Surrogate-model predictions

When YbIn(110)/PbSe(110) is calculated with surrogate r2SCAN+rVV10 (remark: this method failed a lab check: work of separation), the interfacial work of separation is 1.23 J/m².